Machine-learning estimates, not calculations

According to ML-estimated r²SCAN+rVV10, Tm (10-10) on a Ca4Sb2O (001) substrate (remark: this method failed a lab check: work of separation) has a work of separation per unit area of 1.05 J/m².
At the ML-estimated r²SCAN+rVV10 level, Nb (110) on Al2SiO5 (101) (remark: this method failed a lab check: a work of adhesion's change between two substrates) shows an interface separation energy of 1.59 J/m².
At the ML-estimated r²SCAN+rVV10 level, AgMg (110) on N-terminated Ta2N (0001) (remark: this method has passed no lab check, and failed one on pairs that react) shows an interface separation energy of 1.93 J/m².
At the ML-estimated r²SCAN+rVV10 level, PrB6 (111) on a LaCu2 (0001) substrate shows a work of separation per unit area of 2.26 J/m².